Throughout this document, values are a machine-learned model's estimates of what the named functional would produce, not calculations or measurements. Some random noise has been added.

As for the (P_{Si} + Ba_{Si}) complex in diamond cubic Si, the binding energy Eb (positive means attraction) for neutral pair from neutral constituents with estimated DFT-HSE06 comes out at 2.1 eV.
As for diamond-cubic Ge containing an extra Cr atom between lattice sites attached to the dopant-decorated vacancy N3V, the interstitial detachment energy (cost of moving the added interstitial far from the cluster, all species neutral) with estimated DFT-HSE06 comes out at about 3.1 eV.
For a system consisting of interstitial palladium complexed with interstitial vanadium in zincblende Si₀.₅Ge₀.₅ (F-43m, an ordered alloy), the estimated DFT-HSE06 binding energy for neutral pair from neutral constituents (positive means attraction) is 1.27 eV.
Result for the Be-on-Si substitution at the Si(111) face beneath a layer of Hf<sub>5</sub>Ge<sub>3</sub> (Mn5Si3 type) (remark: an idealized interface), estimated DFT-r2SCAN level, segregation energy (final minus initial energy as the dopant leaves the semiconductor interior for the best interface site): -1.6 eV.
Here the relaxed separation work (lower of the values for leaving the impurity on the film or on the substrate) for RuAl(110) in contact with Mg-ended cubic perovskite-structured KMgF<sub>3</sub>(001) across an interface containing 1.3e15 S atoms per square centimetre (remark: not checked against measurements) is given by estimated DFT-r2SCAN as 0.0 J/m2.
At the estimated DFT-r2SCAN level, the impurity-modified work of separation for the Cd(0001)/B-ended aluminium diboride-structured ScB<sub>2</sub>(11-21) interface with 6.0 atoms of Cl per square nanometre (remark: not checked against measurements) is about 0.2 J/m2.
In this work, the relaxed separation energy per unit area for the interface between Zn(0001) and B-ended CuAl2-structured W<sub>2</sub>B(001) containing S at an areal density of 4.3 nm^-2 (remark: this method has passed no lab check, and failed one on pairs that react) at the estimated r2SCAN+rVV10 level is about 1.2 J/m2.
Estimated r2SCAN+rVV10 puts the relaxed work of separation for the interface between Fe(110) and α-MoB-structured MoB(112) containing 13.0 C atoms per square nanometre (remark: this method has passed no lab check, and failed one on pairs that react) at 2.6 J/m2.
The table lists the estimated DFT-HSE06 E_bind for neutral pair from neutral constituents (> 0 is attractive) for interstitial tantalum next to palladium incorporated on the germanium sublattice in zinc-blende SiGe (F-43m, alloy with ordered site occupancy) as 1.75 eV.
The estimated r2SCAN+rVV10 functional places the relaxed film-substrate work of separation for the Ag(001)/delafossite-structured PdCoO<sub>2</sub>(01-12) interface with 3.5 atoms/nm² of H (remark: this method has passed no lab check, and failed one on pairs that react) at 1.4 J/m2.
The short answer is that the estimated DFT-r2SCAN minimum segregation energy (interface minus semiconductor interior, at the most favourable site) for the F_i defect at the boundary between Si(001) and a film of HfGe (FeB type) (remark: an idealized interface) is about -2.6 eV.
Density functional theory with estimated DFT-r2SCAN puts the segregation energy (energy change on moving the dopant from inside the semiconductor to its most stable interface site) for an interstitial Cr atom at the Ge(001) face beneath a layer of Zn (hcp) (remark: an idealized interface) at -1.91 eV.
Entry for a pair made of the Co interstitial and Ge-site H in zinc-blende Si0.5Ge0.5 (an ordered alloy): estimated DFT-HSE06 complex binding energy (> 0 is attractive) for neutral pair from neutral constituents = 3.4 eV.
We report the estimated DFT-HSE06 E_bind (> 0 is attractive) for neutral pair from neutral constituents for a pair made of substitutional cadmium and substitutional oxygen (CdGe–OGe) in Ge as about 1.97 eV.
[estimated DFT-r2SCAN] The segregation energy (energy change on moving the dopant from inside the semiconductor to its most stable interface site) for interstitial O at the buried interface of a-Al<sub>0.6</sub>Si<sub>0.4</sub>O<sub>1.7</sub>-covered Si(001) (remark: an idealized interface; a learned potential made the glass) is -1.3 eV.
The estimated DFT-HSE06 functional places the binding energy of the complex for neutral pair from neutral constituents (energy released on pairing) for the complex formed by Co at a substitutional site and Pt at a substitutional site (CoSi–PtSi) in Si at about 0.5 eV.
